Formula & Functional & Contact potential [eV] \\
\hline
P213 PtAl(111) on P213 PdGa(110) & ML-r²SCAN+rVV10 & 0.04 \\
Pm-3m ZrRh3(100) on P63/mmc Ho(0001) & ML-r²SCAN+rVV10 & 1.43 \\
P$\bar{6}$m2 NbN (10$\bar{1}$0) covered by Fm$\bar{3}$m Pt (100) & ML-r²SCAN+rVV10 & 0.23 \\
I4/mcm Ta$_{2}$Ni (110) covered by R32 Ni$_{3}$S$_{2}$ (10$\bar{1}$1) & ML-r²SCAN+rVV10 & 0.85 \\